Machine-learning estimates, not calculations

compound  functional  remark  W_sep [J/m²]
Nb(111) deposited on Si(100)  ML-r2SCAN+rVV10  this method failed a lab check: work of separation  4.34
In(101) deposited on rhombohedral BaTiO3(11-20)  ML-r2SCAN+rVV10  this method failed a lab check: work of separation  0.68
Fd-3m LiZn(111) on Im-3m K(100)  ML-r2SCAN+rVV10  -  0.46
rhombohedral GeTe(11-20) deposited on GaF3(10-14)  ML-r2SCAN+rVV10  -  0.54
interface between Al(001) and OsB2(210)  ML-r2SCAN+rVV10  this method has passed no lab check, and failed one on pairs that react  2.74
NiGe(101) deposited on Th3N4(0001)  ML-r2SCAN+rVV10  this method failed a lab check: work of separation  1.77
interface between Ca(001) and TiC(001)  ML-r2SCAN+rVV10  this method has passed no lab check, and failed one on pairs that react  1.58
YSi(111) deposited on TiSi2(001) [Cmcm]  ML-r2SCAN+rVV10  -  2.18
Ta2Se(001) deposited on P(010)  ML-r2SCAN+rVV10  this method failed a lab check: work of separation  0.36
CoGe2(110) deposited on CuAlSe2(110)  ML-r2SCAN+rVV10  this method failed a lab check: work of separation  1.07
R-3m CdCN2(11-20) on Pm-3m CsPbCl3(110)  ML-r2SCAN+rVV10  -  0.41
BaAgSb(10-10) deposited on Ac2O3(01-11)  ML-r2SCAN+rVV10  -  0.38
ZnO(10-10) deposited on BiNbO4(110)  ML-r2SCAN+rVV10  -  1.17
P42/mnm CoF2(100) on Cmc21 Si2N2O(100)  ML-r2SCAN+rVV10  -  2.53
Bi2TeO6(010) deposited on SrBi2Ta2O9(100)  ML-r2SCAN+rVV10  -  2.52
CdTe(110) deposited on CuGaS2(110)  ML-r2SCAN+rVV10  -  0.24